Machine-learning estimates, not calculations

SiC (P63mc), Mn_Si–V_Si pair in charge state +2, 4H / surrogate r2SCAN / long-range migration barrier: 5.38 eV